Estimated by a model fitted to DFT

estimated HSE06 gives scandium replacing a hafnium atom beside substitutional rhenium on the hafnium sublattice in monoclinic HfO2 a binding energy (Fermi level at the host's own trapped hole's level) of 0.14 eV.
ML-estimated HSE06 gives a complex of a single F atom replacing C and the Be_i defect at nearest-neighbour separation in 4H-SiC a neutral complex dissociation energy of 2.18 eV.